Estimated by a model fitted to DFT

crystal & symmetry & case & method & remark & result \\
\hline
monoclinic HfO2 & P21/c & Mo on Hf's site next to Ti on Hf's site & ML-HSE06 & shallow levels aren't counted & (-2/-3) level's depth below the conduction band minimum 0.17 eV \\
zinc-blende GaP & F-43m & Ge on Ga's site next to interstitial O & surrogate HSE06 & - & binding energy for Ge$_{Ga}^{+1}$ + O$_{i}^{0}$ → (Ge$_{Ga}$-O$_{i}$)$^{+1}$ (positive = bound) 0.08 eV \\
tin(II) oxide (SnO) & P4/nmm & C$_{i}$ diffusion, tetragonal, 2+ charge state & ML-predicted r2SCAN & - & migration barrier 1.07 eV \\
hafnium(IV) silicate (HfSiO$_4$) & I4$_1$/amd & Sn-on-Si substitution adjacent to a Sc-on-Hf substitution & ML-predicted HSE06 & - & binding energy for Sc$_{Hf}^{-1}$ + Sn$_{Si}^{0}$ → (Sc$_{Hf}$-Sn$_{Si}$)$^{-1}$ (positive = bound) 0.1 eV \\